Estimated by a model fitted to DFT

ML-estimated HSE06 gives Fe on Hf's site next to Nb on Hf's site in monoclinic HfO2 (P21/c) a reaction energy gain for Fe_Hf(-2) + Nb_Hf(-1) → Fe_Hf–Nb_Hf(-3) of -0.33 eV.

ML-HSE06 gives the B_Ga-Cu_Ga pair in wurtzite GaN (remark: shallow levels aren't counted) a E_C − ε(0/-1) of 2.44 eV.